Estimates from a network trained on simulations for possibly hypothetical materials (not calculations):

Calculations on Ca3La (space group P-6m2) with ML-DFT-r2SCAN yield an ωp of 1.63 eV.
With ML-DFT-r2SCAN, we obtain for the ZrYC2(0001) surface (space group P63/mmc, #194) a work function φ of 3.15 eV.
With ML-DFT-r2SCAN, we obtain for PdRuNbGe (space group I-4m2, #119) a ΔHf of -0.33 eV per atom.
Calculations on BeUBaGe3N7 (space group Cmcm, #63) with ML-DFT-HSE06 yield an estimated bandgap of 3.02 eV.
With ML-r²SCAN+U, we obtain for the (121) surface of Mg32V7MoO40 (space group P4/m) an ionization potential of 2.39 eV.
With ML-DFT-r2SCAN, we obtain for PtPd2Cr (space group I-4m2, #119) an estimated bandgap of 0.00 eV.
With ML-DFT-r2SCAN, we obtain for Zr3K2OF12 (space group R-3m, #166) a bulk modulus of 67 GPa.
Calculations on ZrCoBi(110) deposited on Cu2CdSiSe4(010) with ML-r²SCAN+rVV10 with HSE06 band edges yield a VBM of the film relative to the substrate of 0.56 eV.
With ML-DFT-r2SCAN, we obtain for the Sn3IrO(100) surface (space group P4/nmm, #129) a work function φ of 4.32 eV.
Calculations on Zr(0001) on a S-terminated Ti2SC(0001) substrate with ML-r²SCAN+rVV10 (remark: this method failed a lab check) yield an interfacial work of separation of 3.71 J m-2.
With ML-DFT-r2SCAN, we obtain for Pu2P5 (space group Pnma) an ωp of 0.94 eV.
With ML-r²SCAN with HSE06 band edges, we obtain for HfPd3/ZnTe(001) (remark: this method failed a lab check) an electron Schottky barrier of 1.24 eV.
Calculations on TiMgN2 (space group Pnma, #62) with ML-DFT-r2SCAN yield a CBM effective mass of 0.70 m₀.
Calculations on Ba5GaAsPt (space group Cmcm) with ML-r²SCAN+rVV10 yield an estimated bandgap of 0.00 eV.
With ML-r²SCAN+rVV10, we obtain for InBaGeF (space group P4/nmm, #129) a ΔHf of -1.82 eV per atom.
With ML-r²SCAN+rVV10, we obtain for amorphous hafnium zirconium oxynitride (Zr/(Hf+Zr) = 0.06, N/(N+O) = 0.5) (remark: a learned potential made the glass) a gravimetric density of 9.87 g/cc.
With ML-r²SCAN+rVV10, we obtain for Cu(001) on a Li3PO4(110) substrate (remark: this method failed a lab check) an interfacial work of separation of 0.52 J m-2.
Calculations on a Mg vacancy in ZnMgF4 (space group I-4m2, #119) with ML-r²SCAN with HSE06 band edges (remark: further charges may be stable) yield a transition level ε(+1/0) measured from the VBM of 0.85 eV.
With ML-DFT-r2SCAN, we obtain for PdY6Te2 (space group P-62m, #189) an electrical resistivity at 300 K of 123 μΩ cm.
With ML-r²SCAN+rVV10, we obtain for ThRh3(100)/TlInSe2(100), fit 2 (remark: this method failed a lab check) an interfacial work of separation of 2.23 J m-2.
Calculations on SiSnBRh5Au (space group P4/mmm, #123) with ML-DFT-r2SCAN yield an ωp of 3.71 eV.
Calculations on LiF(100)/Ga2AsP(100) [zincblende (110)] with ML-r²SCAN+rVV10 (remark: this method failed a lab check) yield an interfacial work of separation of 0.26 J m-2.
With ML-r²SCAN+rVV10, we obtain for the PdCs6Ge2S8(100) surface (space group P42/mnm, #136) an ionization potential of 3.84 eV.
Calculations on Ga2SiO5 (space group P21/c) with ML-DFT-HSE06 yield an estimated bandgap of 5.28 eV.